Values estimated by a neural network

Within ML-r2SCAN, BeTi on amorphous HfSiO4 (remark: a learned potential made the glass) is found to have a rigid work of separation of 2.98 J/m^2. Within ML-r2SCAN, amorphous SiO₂ with a crystalline Zr₃TiN₄ overlayer (remark: a learned potential made the glass) is found to have a rigid work of separation of 1.23 J/m^2.